Machine-learning estimates, not calculations

Task: estimate the ML-estimated HSE06 result for the Cr_{i}–O_{N} complex in hexagonal BN (remark: shallow levels aren't counted).
Answer: (3+/2+) CTL above the VBM 0.23 eV

Task: estimate the ML-estimated HSE06 result for the K_{i}–F_{i} complex in low quartz (SiO2) (remark: shallow levels aren't counted).
Answer: (1+/0) CTL above the VBM 0.93 eV

Q: What does surrogate HSE06 give for the Sn_{La}–S_{O} complex in rhombohedral LaAlO3 (remark: shallow levels aren't counted)?
A: The (5+/3+) CTL above the VBM is 1.07 eV.

Q: What does estimated HSE06 give for the Re_{Al}–Mg_{Al} complex in θ-Al2O3 (remark: shallow levels aren't counted)?
A: The acceptor ionization energy (0/1-) is 4.51 eV.

Q: What does estimated HSE06 give for the H_{i}–K_{La} complex in hexagonal La2O3 (remark: shallow levels aren't counted)?
A: The (1+/1-) CTL above the VBM is 1.01 eV.

Q: What does ML-predicted HSE06 give for the Cu_{i}–Br_{O} complex in polar orthorhombic HfO2 (space group Pca21) (remark: shallow levels aren't counted)?
A: The (4+/3+) CTL above the VBM is 0.45 eV.

Q: What does surrogate HSE06 give for the Si_{i}–Pt_{Si} complex in Si (remark: shallow levels aren't counted)?
A: The (2+/1+) CTL above the VBM is 0.23 eV.

Task: estimate the ML-HSE06 result for the Li_{i}–S_{C} complex in 4H-SiC (remark: shallow levels aren't counted).
Answer: (3+/1+) CTL above the VBM 1.7 eV

Task: estimate the estimated HSE06 result for P on Hf's site next to Si on Zr's site in HfZrO4 (space group Pc) (an ordered alloy) (remark: shallow levels aren't counted).
Answer: (1+/1-) CTL above the VBM 4.29 eV

Q: What does surrogate HSE06 give for the Zr_{Ca}–As_{Ca} complex in CaF2 (space group Fm-3m) (remark: shallow levels aren't counted)?
A: The (1-/2-) CTL above the VBM is 7.95 eV.

Task: estimate the ML-HSE06 result for S on O's site next to a vacancy of Mg in MgO (space group Fm-3m) (remark: shallow levels aren't counted).
Answer: (2+/1+) CTL above the VBM 1.42 eV

Q: What does surrogate HSE06 give for the H_{i}–Ba_{Sn} complex in tetragonal rutile SnO2 (remark: shallow levels aren't counted)?
A: The (1+/0) CTL above the VBM is 0.77 eV.